Surrogate-model predictions

{"compound": "F-43m NiMnSb(111) on P63/mmc PtSb(10-10)", "method": "estimated r²SCAN+rVV10", "work of interfacial separation [J/m^2]": 2.26}
{"compound": "lead(111)/Si-terminated trivanadium silicide (111) interface", "method": "estimated r²SCAN+rVV10", "remark": "this method has passed no lab check, and failed one on pairs that react", "work of separation (WoS) [J/m^2]": 1.91}
{"compound": "tin selenide (100) [Pnma]/cubic zirconia(111)", "method": "estimated r²SCAN+rVV10", "work of interfacial separation [J/m^2]": 0.4}
{"compound": "I4/mmm Mn2Au(103) on Ibam Na3AgO2(011)", "method": "estimated r²SCAN+rVV10", "remark": "this method failed a lab check: work of separation", "work of interfacial separation [J/m^2]": 1.62}
{"compound": "fluorite-type nickel disilicide (110)/β-Mn-type Mo3Al2C(110)", "method": "estimated r²SCAN+rVV10", "work of interfacial separation [J/m^2]": 3.08}
{"compound": "tetragonal SrGa4(101)/hexagonal PtSn(10-10)", "method": "estimated r²SCAN+rVV10", "work of interfacial separation [J/m^2]": 1.69}
{"compound": "cubic tantalum carbide (100)/cubic LaNi2(110)", "method": "estimated r²SCAN+rVV10", "work of interfacial separation [J/m^2]": 2.63}
{"compound": "C40 tantalum digermanide (0001)/cubic germanium telluride (100)", "method": "estimated r²SCAN+rVV10", "remark": "this method failed a lab check: work of separation", "work of interfacial separation [J/m^2]": 1.4}
{"compound": "orthorhombic yttrium monosilicide (001)/cubic lutetium monosulfide (100)", "method": "estimated r²SCAN+rVV10", "work of interfacial separation [J/m^2]": 1.16}
{"compound": "cubic LiZn(111)/trigonal BaMg2P2(0001)", "method": "estimated r²SCAN+rVV10", "remark": "this method failed a lab check: work of separation", "work of interfacial separation [J/m^2]": 1.34}
{"compound": "Fd-3m NdPt2(111) on Pm-3m VRh3(111)", "method": "estimated r²SCAN+rVV10", "work of interfacial separation [J/m^2]": 3.82}
{"compound": "D022 NbGa3(001)/orthorhombic Pd3Te2(010)", "method": "estimated r²SCAN+rVV10", "work of interfacial separation [J/m^2]": 2.07}